Estimates, from a fitted model

# ML-estimated zero-frequency dielectric constant; ML-estimated ΔH_f [eV/atom]; ML-estimated total thermal conductivity [W/mK]; ML-estimated volume per atom [Å³]
Bi0.71Gd0.29VS4 is 28 -0.83 0.94 22
TiSeO is 37 -2.18 4.20 17.2
Sr5Ta3.01As0.99O15 is 23 -3.13 1.58 13.6
Ba4YSc3O10 is 20 -3.53 1.60 16.2
Sr3ZnO4 is 13 -2.74 2.61 15.4
NiSc2O4 is 13 -3.12 6.5 11.3
V4SnS8 is 15 -1.00 2.03 18.1
Zn3Te0.55Se0.45O6 (R3, No. 146) is 12 -1.54 2.64 11.9